V2AlC/ZnTe (110) interface by ML-r²SCAN → interface energy 0.96 J/m²